# Machine-learning estimates for real and hypothetical materials (not simulated directly)

We ran ML-r2SCAN on natisite-type Li2TiGeO5 and found that its hole effective mass mh* is 1.9 m_0.

When Ag2MgSnBr6 in R3 is calculated with ML-r2SCAN+rVV10, the hole effective mass mh* is 1.6 m_0.

We ran ML-r2SCAN+rVV10 on C11Rb13N5Zn5 in P1 and found that its hole effective mass mh* is 2.9 m_0.

We ran ML-r2SCAN on Cu2Ge2Bi3BrO12 in Pnma and found that its hole effective mass mh* is 5 m_0.

When BaTl2Te2Cl5F7 in P3m1, no. 156 is calculated with ML-r2SCAN+rVV10, the hole effective mass mh* is 2.3 m_0.

We ran ML-r2SCAN+rVV10 on Nb3SeI3Br4 in P3m1, no. 156 and found that its hole effective mass mh* is 8 m_0.

We ran ML-r2SCAN on Ca3SnO in C2/c, no. 15 and found that its hole effective mass mh* is 0.22 m_0.

When CuVO3Cl in Pnma, no. 62 is calculated with ML-r2SCAN, the hole effective mass mh* is 8 m_0.